Task: estimate the ML-r2SCAN+rVV10 result for amorphous Hf62Al25La13 oxide (remark: a learned potential made the glass).
Answer: density 7.8 g/cm³

Task: estimate the ML-r2SCAN+rVV10 result for amorphous Al72Si16Y12 oxynitride with 25% N (remark: a learned potential made the glass).
Answer: Young's modulus 155 GPa

Task: estimate the ML-r2SCAN meta-GGA result for Y3SbO4Cl4 (Pmm2).
Answer: hole mass 1.9 m_e

Q: What does ML-HSE06 hybrid DFT give for the Ho2Ba3O5Cl2(105) surface (I4/mmm) (from the bulk band edges) (remark: 4f levels left out)?
A: The ionization potential is 5.0 eV.

Q: What does ML-r2SCAN meta-GGA give for W7CeCa23PoO48 (P-1)?
A: The bulk modulus is 129 GPa.

Task: estimate the ML-DD-RSH-CAM result for N incorporated on the S sublattice (N_S) in Au2BaSiS4 (C2221) (remark: further charges may be stable).
Answer: transition level above valence band (0/-1) 0.3 eV

Q: What does ML-HSE06 + spin-orbit coupling give for the InxGa1−xAs (x = 0.875)/InP1−xSbx (x = 0.5) heterojunction, pseudomorphic on GaAs(001) (remark: this method failed a lab check)?
A: The electron barrier from the first layer into the second is 0.3 eV.

Task: estimate the ML-r2SCAN meta-GGA result for amorphous SiO2/HfO2 with an oxide layer of Tm (remark: a learned potential made the glass; this method failed a lab check; the HfO2 is largely crystalline).
Answer: threshold shift -0.24 V

Task: estimate the ML model of a learned potential result for a-Si0.61Ga0.39O1.38N0.28.
Answer: density 3.0 g/cm³

Task: estimate the ML model of the study of a defect (r2SCAN, against HSE06's band edges) result for Ag incorporated on the La sublattice (Ag_La) in Ga5La3O12 (Ia-3d) (remark: further charges may be stable).
Answer: defect's formation energy in mid-gap, under the growth that favours it 2.0 eV

Q: What does ML-r2SCAN meta-GGA give for YBO3 (R-3c)?
A: The bulk modulus is 148 GPa.

Task: estimate the ML-r2SCAN+rVV10 result for a dilute Y solute in As (R-3m).
Answer: heat of solution from its element -1.2 eV